Properties predicted by machine learning for possibly hypothetical materials (not simulated directly).

Al$_3$FeHfRh$_2$Zr$_2$ [Amm2] | ML-r²SCAN | bare plasma frequency ω$_{pl}$ 2.4 eV
ML h-BN in contact with Mo(110) | ML-r2SCAN+rVV10 with HSE06 band edges (remark: this method failed a lab check) | Schottky barrier height for electrons 2.1 eV
a-SiO$_2$/(Ag,Gd)O$_x$/a-HfO$_2$ (Ag:Gd = 50:50 in the interlayer) | ML-r²SCAN (remark: a learned potential made the glass; this method failed a lab check; the HfO2 is largely crystalline) | V$_t$ shift -0.84 V
Rh(001)–MnP-structured IrSi(011) interface | ML-r2SCAN+rVV10 (remark: this method failed a lab check) | interfacial cleavage energy 4.4 J/m²
Ba$_2$O$_6$PdPt [P-3m1] | ML-r²SCAN | electron effective mass 2.3 m_e
Pb$_2$PdTa$_6$ [P1] | ML-r²SCAN | shear modulus 40 GPa
Li$_2$PRb [Pmmn] | ML-HSE06 | estimated bandgap energy 1.6 eV
CeP$_4$Sr$_2$Th [P2/m], Ce-on-Sr antisite | ML-DD-RSH-CAM (remark: further charges may be stable) | trap level E$_t$ − E$_v$ (+/0) 0.8 eV